Machine-learning estimates for materials that may not exist:

When non-crystalline Sc-Te-O-N (cation ratio Sc:Te = 58:42, N/(N+O) = 0.33) is calculated with an ML model of a learned potential, the density is 4.47 g/cm³. We ran ML-r²SCAN+rVV10 with HSE06 band edges on P-421m BaS3(001) on Fm-3m NaCl(100) and found that its valence-band offset (film minus the substrate) is 1.17 eV. When the In0.25Ga0.75As0.625Sb0.375/HgCdSe (Hg fraction 0.125) interface, (001) orientation, at the in-plane lattice constant of Al0.875Ga0.125Sb is calculated with ML-HSE06 + SOC (remark: this method failed a lab check), the conduction-band offset (second layer minus the first layer) is -0.10 eV. When Ti3La4O12 (R-3) is calculated with ML-r2SCAN, the bulk modulus K is 165 GPa. When PdScBC (P4/nmm) is calculated with ML-r2SCAN, the ħω_p (r²SCAN) is 3.52 eV. We ran ML-HSE06 on non-crystalline As–Sb–Se–S (10 at.% As, 7 at.% Sb, 16 at.% Se and 67 at.% S) (remark: a learned potential made the glass) and found that its predicted bandgap without tail states is 2.43 eV. We ran ML-r2SCAN on Ga4Al3 (C2/m) and found that its electrical resistivity at 300 K is 7.4 μΩ cm. We ran ML-r²SCAN with HSE06 band edges on W on Mo's site in WMoO6 (R3m) (in the growth that favours it most) (remark: further charges may be stable) and found that its defect formation energy at mid-gap is 0.21 eV. We ran ML-r2SCAN on HfCuSr2O6 (P2_1/c) and found that its bulk modulus K is 150 GPa. We ran ML-RPBE on AlGa3N4(210) (Pmn2_1) and found that its ΔE_O (RPBE) is 1.71 eV. When CuGaSe2(110) with a Ca3WO6(10-1) overlayer is calculated with ML-r²SCAN+rVV10 with HSE06 band edges, the valence-band offset (film minus the substrate) is -2.94 eV. We ran ML-r2SCAN on W3Mg3O13 (P6_1) (temperature: 300) and found that its mean κ_lat at 300 K with no phonon–isotope scattering (r2SCAN phonon BTE) is 1.49 W/m-K. We ran ML-r²SCAN+rVV10 on Si5H10Se5O2 (P-1) and found that its ΔEf is -0.52 eV/atom. We ran an ML model of the study of adsorption in HSE06+D4 (starting from r²SCAN's structures) on Sr6Ca2P3(0001) (P-62m) and found that its ΔE_O* (HSE06+D4) is -2.65 eV. We ran ML-r2SCAN on AlRb7Cl4O3 (P1) and found that its electronic contribution to the dielectric constant from r2SCAN is 2.36. When Li2SnO6H6 (P-3) is calculated with ML-r²SCAN+rVV10, the bulk modulus K is 42.9 GPa. When AlP0.8125Sb0.1875/ZnSe on GaAs0.9375P0.0625(001) is calculated with ML-HSE06 + SOC (remark: this method failed a lab check), the valence-band offset (first layer minus the second layer) is 0.59 eV. When 2L-AuS is calculated with ML-r²SCAN+rVV10 (remark: this method failed a lab check), the work of separation W_sep is 0.377 J m⁻². When Hf2ZrIr4Sb4 (I-42m) (at 300 K) is calculated with ML-r2SCAN, the monoisotopic lattice thermal conductivity is 10.8 W/m-K. We ran ML-HSE06 on a learned potential's paths on aluminum hopping between interstitial positions in AlB4 (Pnma) (path: the easiest) and found that its migration energy barrier is 0.67 eV. When CdMgGe2N4(001) (P-1) is calculated with ML-r²SCAN+rVV10, the E_vac − E_VBM is 5.16 eV. We ran ML-r²SCAN with HSE06 band edges on zirconium-site vanadium in Ti4ZrPb5O15 (Cmm2) (remark: further charges may be stable) and found that its acceptor ionization energy (0/-) is 2.15 eV. We ran an ML model of a learned potential on amorphous Ge15Si11As56S18 and found that its density is 3.91 g/cm³. When the GaAsP (P fraction 0.1875)/AlGaP (Al fraction 0.9375) interface, (001) orientation, at the in-plane lattice constant of GaAs is calculated with ML-HSE06 + SOC (remark: this method failed a lab check), the valence-band offset (first layer minus the second layer) is 0.82 eV. When RbAu(100) with a Ni3Se2(10-11) overlayer is calculated with ML-r²SCAN+rVV10 with HSE06 band edges (remark: this method failed a lab check), the electron injection barrier is 0.14 eV. When Na2ZnGeO4 (I-4) is calculated with ML-r2SCAN, the static dielectric constant is 6.48. We ran ML-r²SCAN+rVV10 with HSE06 band edges on the Cu(110)/monolayer WS2 junction (remark: this method failed a lab check) and found that its electron injection barrier is 0.56 eV. When the Re(0001)/monolayer InSe junction is calculated with ML-r²SCAN+rVV10 with HSE06 band edges (remark: this method failed a lab check), the electron injection barrier is 0.68 eV. When AgNi6Co6Ge12O (Cmcm) is calculated with ML-PBEsol, the predicted Eg is 0.00 eV. When Pb3Ag2Na(11-20) (P6/mmm) is calculated with ML-r2SCAN, the work function φ is 3.74 eV. We ran ML-r2SCAN on RbVO8P2 (P2_1/c) and found that its ΔEf is -2.43 eV/atom. We ran ML-r²SCAN+U on VFeSi2O6 (Fddd) (at T = 300 K) and found that its monoisotopic lattice thermal conductivity is 7.2 W/m-K.